Estimated by a model fitted to DFT

{"compound": "Fm-3m Al(110) deposited on P-3m1 Co2AlSi2(0001)", "method": "surrogate r²SCAN+rVV10", "work of separation [J/m²]": 2.24}
{"compound": "Ccce AuSn4(010) deposited on Pmmn CrSBr(001)", "method": "surrogate r²SCAN+rVV10", "remark": "this method failed a lab check: work of separation", "work of separation [J/m²]": 0.23}
{"compound": "PbWO4(101) covered by Rh(001)", "method": "surrogate r²SCAN+rVV10", "remark": "this method failed a lab check: a work of adhesion's change between two substrates", "work of separation [J/m²]": 1.05}
{"compound": "P6/mmm NbAu2(11-20) deposited on Fm-3m Co2MnAl(100)", "method": "surrogate r²SCAN+rVV10", "work of separation [J/m²]": 4.04}
{"compound": "Pm-3m ScPt3(110) deposited on Pm-3m SrHg(110)", "method": "surrogate r²SCAN+rVV10", "work of separation [J/m²]": 3.39}
{"compound": "I-4 Zr3Te(100) deposited on P63/mmc CuScO2(11-20)", "method": "surrogate r²SCAN+rVV10", "remark": "this method failed a lab check: work of separation", "work of separation [J/m²]": 1.84}
{"compound": "Fd-3m LaNi2(111) deposited on Cmcm CrB(021)", "method": "surrogate r²SCAN+rVV10", "work of separation [J/m²]": 4.21}
{"compound": "P4/mmm TiAl(101) deposited on Cmcm Ca3VN3(010)", "method": "surrogate r²SCAN+rVV10", "remark": "this method failed a lab check: work of separation", "work of separation [J/m²]": 1.87}
{"compound": "I4/mmm WSi2(101) deposited on P63/mmc PtSb(10-10)", "method": "surrogate r²SCAN+rVV10", "work of separation [J/m²]": 2.09}
{"compound": "Cmcm TiSi2(010) deposited on I4/mcm Ta2Ni(110)", "method": "surrogate r²SCAN+rVV10", "work of separation [J/m²]": 4.88}
{"compound": "P6/mmm YCo5(10-10) on P3121 GeO2(10-10)", "method": "surrogate r²SCAN+rVV10", "remark": "this method failed a lab check: work of separation", "work of separation [J/m²]": 3.42}
{"compound": "P42/mnm SnO2(100) deposited on F-43m InSb(110)", "method": "surrogate r²SCAN+rVV10", "work of separation [J/m²]": 0.86}
{"compound": "I4/mmm Mn2Au(001) deposited on P63/m Nb3Te4(10-10)", "method": "surrogate r²SCAN+rVV10", "work of separation [J/m²]": 1.86}
{"compound": "Pbcn CaNb2O6(100) deposited on I4/mcm Ba3SiO5(110)", "method": "surrogate r²SCAN+rVV10", "work of separation [J/m²]": 1.91}
{"compound": "P4/mmm CuAu(001) deposited on Im-3m Nb(100)", "method": "surrogate r²SCAN+rVV10", "work of separation [J/m²]": 4.02}
{"compound": "MoO3(100) covered by Pb(001)", "method": "surrogate r²SCAN+rVV10", "remark": "this method failed a lab check: a work of adhesion's change between two substrates", "work of separation [J/m²]": 0.61}